Surrogate-model predictions

## α-quartz SiO2, S_O-F_i complex
surrogate HSE06 results
remark: shallow levels aren't counted
transition level below conduction band (+3/+2): 7.66 eV

## α-Al2O3 in R-3c, La occupying one Al site and one Ni atom in an interstitial position on neighbouring sites
estimated HSE06 results
remark: shallow levels aren't counted
E_C − ε(+1/0): 3.7 eV